Estimated by a model fitted to DFT

Be on Zr's site next to interstitial K in monoclinic ZrO2 was studied in ML-estimated HSE06, where its binding energy (positive if they attract) (between neutral defects) equals 5.03 eV.
The B_Si-O_Si pair in SiGe, ordered as zinc blende (the real alloy is random) was studied in ML-estimated HSE06, where its defect-pair binding energy for B_Si(-1) + O_Si(0) → B_Si–O_Si(-1) equals 0.17 eV.
Cl occupying one O site adjacent to the Mg-on-Si substitution in orthorhombic Si2N2O was studied in ML-HSE06, where its fixed-charge binding energy (q = -1) equals 2.49 eV.
Within surrogate HSE06, a complex of an Ag_Zn substitution and a C atom at an interstitial site in zinc-blende ZnS is found to have a binding energy (positive if they attract) (between neutral defects) of 1.59 eV.
Within surrogate HSE06, O on Si's site next to interstitial N in 4H-SiC in P63mc is found to have an association energy for O_Si(0) + N_i(0) → O_Si–N_i(0) of 2.88 eV.
Within estimated HSE06, the Cl_i-Co_i complex in c-Si is found to have a binding energy with pair and constituents neutral of 0.93 eV.
Within ML-HSE06, a single Si atom replacing Mo and Y on the Mo sublattice side by side in 2H-MoS2 is found to have a binding energy (positive if they attract) (between neutral defects) of 0.64 eV.
A nearest-neighbor pair of a lithium interstitial and oxygen in place of one germanium atom in diamond-cubic Ge in Fd-3m was studied in ML-estimated HSE06, where its neutral-state association energy equals 1.18 eV.
A vacancy on the silicon site beside zinc replacing a silicon atom in β-Si3N4 was studied in ML-predicted HSE06, where its binding energy associated with Zn_Si(-1) + v_Si(-1) → Zn_Si–v_Si(-2) equals 0.55 eV.
Within surrogate HSE06, a defect pair of interstitial Co and interstitial vanadium in monoclinic hafnium oxide in P21/c, #14 is found to have a pair binding energy for (Co_i–vanadium_i)^{6+} from Co_i^{3+} + vanadium_i^{3+} (> 0 is attractive) of -1.53 eV.
Within ML-HSE06, a single Te atom replacing O in the first coordination shell of Li at an interstitial site in alpha-quartz SiO2 is found to have a pair binding energy for a Fermi level at the conduction band's bottom of 1.42 eV.
Substitutional As on the O sublattice paired with a Cl atom occupying an O site in α-Al2O3 was studied in ML-estimated HSE06, where its binding energy for all-neutral constituents equals 5.28 eV.